crystal; theory; remark; gate electrode EWF [eV]
a-Al2O3 covered by crystalline Mo3Pd, with 2 interfacial O atoms per nm²; ML-r2SCAN; "a learned potential made the glass; this method failed a lab check"; 4.45
a-ZrO2 covered by NbLa; ML-r2SCAN; "a learned potential made the glass; this method failed a lab check"; 3.57
a-Al2O3 covered by crystalline Pt3Mo, with 7 interfacial O atoms per nm²; ML-r2SCAN; "a learned potential made the glass; this method failed a lab check"; 6.32
crystalline Re3Ti on amorphous ZrO2 with 7 O/nm² between them; ML-r2SCAN; "a learned potential made the glass; this method failed a lab check"; 4.33